Surrogate-model predictions for possibly hypothetical materials:

When Ca7PoI12 [R-3] is calculated with ML-r2SCAN+rVV10, the predicted least direct gap with spin-orbit coupling is 2.98 eV. We ran ML-HSE on MnOSe [Pnma] and found that its predicted least direct gap with spin-orbit coupling is 0.84 eV. We ran ML-HSE on CsRb3B4Pb4Se12 [P-1] and found that its predicted least direct gap with spin-orbit coupling is 2.13 eV. We ran ML-HSE on LiAcSr2H8 [P-3] and found that its predicted least direct gap with spin-orbit coupling is 3.83 eV.